Crystal & Method & Interfacial energy σ [J/m²] \\
\hline
LaSn3 deposited on AlN (000-1) & ML-DFT-r2SCAN & 1.37 \\
PtGe2 deposited on Si (110), with segregated Hf & ML-DFT-r2SCAN & 0.30 \\